# Predictions of a model fitted to DFT for real and hypothetical materials

PtSeS in P21/m, absolute temperature 300 K | ML-r2SCAN+rVV10 | median phonon MFP for thermal transport 123 nm
NaLaSiO4 in Pnma, at 300 K | ML-DFT (r2SCAN) | median phonon MFP for thermal transport 22.2 nm
RuBa3NaO6 in R-3c, absolute temperature 300 K | ML-DFT (r2SCAN) | median phonon MFP for thermal transport 46 nm
YLaCl6 in P-3, absolute temperature 300 K | ML-r2SCAN+rVV10 | median phonon MFP for thermal transport 9.4 nm
ZrZn6Ba6Se14 in I4/mcm, absolute temperature 300 K | ML-r2SCAN+rVV10 | median phonon MFP for thermal transport 15.4 nm
HfCu2Ca2Se5 in P4/mmm, absolute temperature 300 K | ML-DFT (r2SCAN) | median phonon MFP for thermal transport 6.7 nm
FeMg2BaH8 in P-3m1, absolute temperature 300 K | ML-DFT (r2SCAN) | median phonon MFP for thermal transport 36.1 nm
Zn3Mo2O10H2 in P-1, absolute temperature 300 K | ML-DFT (r2SCAN) | median phonon MFP for thermal transport 16.5 nm
Mg3Te2Se in Cmc21, at 300 K | ML-DFT (r2SCAN) | median phonon MFP for thermal transport 135 nm
Na3K3SeS2 in P4/nmm, absolute temperature 300 K | ML-r2SCAN+rVV10 | median phonon MFP for thermal transport 12.2 nm
HfP2S7 in Fddd, absolute temperature 300 K | ML-r2SCAN+rVV10 | median phonon MFP for thermal transport 56 nm
AlScMnS4 in Imma, absolute temperature 300 K | ML-DFT (r2SCAN) | median phonon MFP for thermal transport 101 nm